# Predictions of a model fitted to DFT for real and hypothetical materials

crystal & space group & system & functional & remark & result \\
\hline
NdOCl & P4/nmm & S substituting for Cl (S(Cl)), in the growth regime where the defect forms most readily & ML-r2SCAN with HSE06 band edges & further charges may be stable & formation energy with Fermi level in mid gap 0.36 eV \\
Cu9GeV3Se12 & Cmm2 & Rh substituting for Ge (Rh(Ge)), in the growth regime where the defect forms most readily & ML-r2SCAN+rVV10 with HSE06 band edges & further charges may be stable & formation energy with Fermi level in mid gap 1.37 eV \\
La2SnO5 & Cmcm & La vacancy, in the growth that favours it most & ML-r2SCAN with HSE06 band edges & further charges may be stable & formation energy with Fermi level in mid gap 3.42 eV \\
CuZn2GaS4 & I-4 & Co substituting for Ga (Co(Ga)), in the growth regime where the defect forms most readily & ML-r2SCAN with HSE06 band edges & further charges may be stable & formation energy with Fermi level in mid gap -0.03 eV \\
MgCdSe2 & P-4m2 & V on Mg's site & an ML model of the study of a defect (r2SCAN+rVV10, against HSE06's band edges, with one trapped carrier's self-interaction removed) & further charges may be stable & defect's formation energy in mid-gap, under the growth that favours it 0.77 eV \\
RbSbS2 & P-1 & interstitial Rb, in the growth that favours it most & ML-r2SCAN+rVV10 with HSE06 band edges & further charges may be stable & formation energy with Fermi level in mid gap 1.91 eV \\
NiAl2S4 & Imma & interstitial H atom (H(i)), in the growth regime where the defect forms most readily & ML-r2SCAN with HSE06 band edges & further charges may be stable & formation energy with Fermi level in mid gap 1.52 eV \\
MgAs4 & P41212 & C substituting for As (C(As)), in the growth regime where the defect forms most readily & ML-r2SCAN with HSE06 band edges & further charges may be stable & formation energy with Fermi level in mid gap 2.66 eV \\
BaHf(BO3)2 & R-3c & Be substituting for B (Be(B)), in the growth regime where the defect forms most readily & ML-r2SCAN with HSE06 band edges & further charges may be stable & formation energy with Fermi level in mid gap 0.06 eV \\
Mg2ZnSbAs & P3m1 & antisite Sb on the Mg sublattice (Sb(Mg)), in the growth regime where the defect forms most readily & ML-r2SCAN with HSE06 band edges & further charges may be stable & formation energy with Fermi level in mid gap 1.58 eV \\
HgGa4P4Se & R3m & Mg substituting for Ga (Mg(Ga)), in the growth regime where the defect forms most readily & ML-r2SCAN with HSE06 band edges & further charges may be stable & formation energy with Fermi level in mid gap 0.95 eV \\
SiO2 & C222 & N substituting for O (N(O)), in the growth regime where the defect forms most readily & ML-r2SCAN with HSE06 band edges & further charges may be stable & formation energy with Fermi level in mid gap 2.60 eV \\
CuGaSe2 & I-42d & Pm on Cu's site, in the growth that favours it most & ML-r2SCAN with HSE06 band edges & further charges may be stable & formation energy with Fermi level in mid gap 2.77 eV \\
PrOBr & P4/nmm & Se on Br's site, in the growth that favours it most & ML-r2SCAN+rVV10 with HSE06 band edges & further charges may be stable & formation energy with Fermi level in mid gap 0.22 eV \\
Ca3SiGe2N6 & I-4 & Cr substituting for Si (Cr(Si)) & an ML model of the study of a defect (r2SCAN, against HSE06's band edges) & further charges may be stable & defect's formation energy in mid-gap, under the growth that favours it 0.93 eV \\
AlSiSe3 & P-31m & N substituting for Se (N(Se)), in the growth regime where the defect forms most readily & ML-r2SCAN+rVV10 with HSE06 band edges & further charges may be stable & formation energy with Fermi level in mid gap 2.54 eV \\
PdTa3O8 & P21/c & C substituting for O (C(O)), in the growth regime where the defect forms most readily & ML-r2SCAN with HSE06 band edges & further charges may be stable & formation energy with Fermi level in mid gap 5.80 eV \\
Ca3(BO3)2 & R-3c & Fe on Ca's site, in the growth that favours it most & ML-r2SCAN with HSE06 band edges & further charges may be stable & formation energy with Fermi level in mid gap 1.30 eV \\
Mg3CdSe4 & P-43m & vanadium substituting for Mg & an ML model of the study of a defect (r2SCAN+rVV10, against HSE06's band edges) & further charges may be stable & defect's formation energy in mid-gap, under the growth that favours it 0.91 eV \\
CaGa2Se4 & Fddd & Se vacancy, in the growth that favours it most & ML-r2SCAN with HSE06 band edges & further charges may be stable & formation energy with Fermi level in mid gap 2.06 eV \\
GaAlN2 & I-42d & Mg substituting for Ga (Mg(Ga)), in the growth regime where the defect forms most readily & ML-r2SCAN with HSE06 band edges & further charges may be stable & formation energy with Fermi level in mid gap 0.86 eV \\
HgTa2O6 & C2/c & O-site vacancy (V(O)), in the growth regime where the defect forms most readily & ML-r2SCAN with HSE06 band edges & further charges may be stable & formation energy with Fermi level in mid gap 0.93 eV \\
AgFeZnSnTe4 & I-4 & interstitial H, in the growth that favours it most & ML-r2SCAN+rVV10 with HSE06 band edges & further charges may be stable & formation energy with Fermi level in mid gap 1.40 eV \\
NASICON-type NaHf2(AsO4)3 & - & Ge substituting for As (Ge(As)), in the growth regime where the defect forms most readily & ML-r2SCAN with HSE06 band edges & further charges may be stable & formation energy with Fermi level in mid gap 0.58 eV \\
Sc2SeS2 & Immm & N substituting for S (N(S)), in the growth regime where the defect forms most readily & ML-r2SCAN with HSE06 band edges & further charges may be stable & formation energy with Fermi level in mid gap 1.26 eV \\
Nb2NiRuSn2 & I-42d & Sn vacancy, in the growth that favours it most & ML-r2SCAN with HSE06 band edges & further charges may be stable & formation energy with Fermi level in mid gap 4.33 eV \\
MgAu2F8 & P21/c & Fe substituting for Mg (Fe(Mg)), in the growth regime where the defect forms most readily & ML-r2SCAN with HSE06 band edges & further charges may be stable & formation energy with Fermi level in mid gap 0.70 eV \\
Ag2CuAsO4 & P1 & Sr substituting for Ag (Sr(Ag)) & an ML model of the study of a defect (r2SCAN, against HSE06's band edges) & further charges may be stable & defect's formation energy in mid-gap, under the growth that favours it 1.60 eV \\
Ba4In2Te2Se5 & P4/mbm & Co on In's site & an ML model of the study of a defect (r2SCAN+rVV10, against HSE06's band edges) & further charges may be stable & defect's formation energy in mid-gap, under the growth that favours it 0.28 eV \\
Ag2CdSiSe2S2 & C2 & N substituting for S (N(S)), in the growth regime where the defect forms most readily & ML-r2SCAN with HSE06 band edges & further charges may be stable & formation energy with Fermi level in mid gap 2.66 eV \\
YMgCoSe4 & Imma & Br substituting for Se (Br(Se)), in the growth regime where the defect forms most readily & ML-r2SCAN+rVV10 with HSE06 band edges & further charges may be stable & formation energy with Fermi level in mid gap 0.22 eV \\
GeS2 & P21/c & Cu substituting for Ge (Cu(Ge)), in the growth regime where the defect forms most readily & ML-r2SCAN+rVV10 with HSE06 band edges & further charges may be stable & formation energy with Fermi level in mid gap 1.68 eV \\